InSb5Mg [P4/mmm]
functional: ML-r2SCAN
imaginary part of the relative permittivity at 633 nm: 21.8

Au31 Cu1 S16 [R-3m]
functional: ML-r2SCAN
average sound speed v_avg: 1.131 km s⁻¹

Cu1 Ni1 Sc1 Ti1 [P-1]
functional: ML-r2SCAN
spectral position of the reflectivity minimum: 476 nm

TiMn2Rh [P4/nmm]
functional: ML-r2SCAN
interband imaginary permittivity ε″ at 1.25 eV: 35.4

C1 Hf1 Nb2 [Cmcm]
functional: ML-r2SCAN
Poisson's ratio σ: 0.285

Al35Cu2Pt3 [Fm-3m]
functional: ML-r2SCAN
optical reflectivity R at 550 nm: 78.0 %

Co1 Sc5 Sn4 [P4/mmm]
functional: ML-r2SCAN
mass density: 5.88 g/cm^3

Ba1 Fe2 Sn2 [P4/nmm]
functional: ML-r2SCAN
lowest principal unscreened plasma frequency: 1.45 eV

Au1 N7 Pd9 Sr2 Zr9 [P-1]
functional: ML-PBEsol
electronic DOS g(EF): 0.400 per eV per atom

NaPb [P6/mmm]
functional: ML-r2SCAN
elastic tensor component C12: 19 GPa

Ca3 N3 Y1 [P63/mmc]
functional: ML-r2SCAN
max. polar LO freq.: 595 cm-1

junction between AlGaN (Al fraction 0.3125) and InAlN (In fraction 0.0625), pseudomorphic on GaN(10−10)
functional: ML-HSE06 + SOC
predicted energy gap of In0.0625Al0.9375N: 4.50 eV